Surrogate-model predictions

According to ML-predicted r2SCAN+rVV10, orthorhombic palladium monogermanide (101) on a hexagonal molybdenum monocarbide (11-20) substrate has an interface separation energy of 2.96 J/m^2.

At the ML-predicted r2SCAN+rVV10 level, P6/mmm LaGa2(0001) on P42/m La2Pd2O5(110) (remark: this method failed a lab check: work of separation) shows an interface separation energy of 3.4 J/m^2.

According to ML-predicted r2SCAN+rVV10, Im-3m Na(111) on P63/mmc K3P(10-10) (remark: this method failed a lab check: work of separation) has an interface separation energy of 0.42 J/m^2.

According to ML-predicted r2SCAN+rVV10, P-Ti₃AlC(100) on an ε-Cu₁₅Si₄(100) substrate has an interface separation energy of 3.16 J/m^2.